At the ML-r2SCAN meta-GGA level, Li2Mn5Al3 (R-3m) shows a plasma energy ħω_p of 2.75 eV.
According to ML-r2SCAN meta-GGA, Hf5InNi7Sn7B2 (P1) has a plasma energy ħω_p of 2.07 eV.
According to ML-r2SCAN meta-GGA, GdYSn2 (P4/nmm) has a plasma energy ħω_p of 3.19 eV.
According to ML-r2SCAN meta-GGA, La2IrSn4 (Amm2) has a plasma energy ħω_p of 3.34 eV.
At the ML-r2SCAN meta-GGA level, Hf3Zr2Ni2 (Cmmm) shows a plasma energy ħω_p of 3.33 eV.
According to ML-r2SCAN meta-GGA, Ba9Ca3In2Pd4 (P3m1) has a plasma energy ħω_p of 1.39 eV.
At the ML-r2SCAN meta-GGA level, V2Ru3Pt3 (Pm) shows a plasma energy ħω_p of 3.88 eV.
At the ML-r2SCAN meta-GGA level, Mg12Sc10Al3Cr5 (C2221) shows a plasma energy ħω_p of 2.00 eV.